Neural-network predictions for materials that may not exist.

formula  space group  theory  energy at which direct absorption first reaches 10 per micrometre [eV]
At2Bi3K4Rh3Te4  No. 63  ML-r2SCAN shifted to the HSE06 gap  1.51
Au2O7Sn2  No. 32  ML-r2SCAN+rVV10 shifted to the HSE06 gap  3.58
C21H15BrN2S  No. 14  ML-r2SCAN+rVV10 shifted to the HSE06 gap  3.44
AgFe2O12V3  No. 2  ML-r2SCAN+U shifted to the HSE06 gap  1.83